Learned estimates of DFT results for known or invented materials (not first-principles results).

ML-r2SCAN meta-GGA run on Zn4TaTi5 (space group P4/mmm, tetragonal) finished: elastic constant C33 = 146 GPa
ML-r2SCAN meta-GGA run on InZn2Sb2 (space group P-3m1, trigonal) finished: crystallographic density Dx = 6.48 g/cm3